Neural-network predictions for materials that may not exist:

ML-DFT (r2SCAN) run on amorphous Ni78Si14B8 (remark: a learned potential made the glass; the modulus is about 15% above a fully relaxed glass's) finished: elastic modulus = 126 GPa